At the ML-DFT (r2SCAN) level, Y₉Zr₉Sc₆In₆N₂₅ in Pm shows an intrinsic resistivity at 300 K of 41 μΩ cm.
According to ML-DFT (r2SCAN), strontium manganese cobalt silicide (SrMn₈Co₂Si₃) in Pmmm has an intrinsic resistivity at 300 K of 78 μΩ cm.
According to ML-DFT (r2SCAN), Ac4SbS3 in P3m1 has an intrinsic resistivity at 300 K of 43 μΩ cm.
At the ML-DFT-PBEsol level, Ti₃SbH in Pm-3m shows an intrinsic resistivity at 300 K of 53 μΩ cm.
At the ML-DFT (r2SCAN) level, Nd₃NiGe₃Ir₂ in P6₃ shows an intrinsic resistivity at 300 K of 88 μΩ cm.
According to ML-DFT (r2SCAN), ThFe5Ni3SbIr in I4/mmm has an intrinsic resistivity at 300 K of 46 μΩ cm.
According to ML-DFT-PBEsol, intermetallic Ni₄Ta₃ in Immm has an intrinsic resistivity at 300 K of 37 μΩ cm.
At the ML-DFT (r2SCAN) level, La₆Co₁₀Ge₅O₄ in P-3m1 shows an intrinsic resistivity at 300 K of 100 μΩ cm.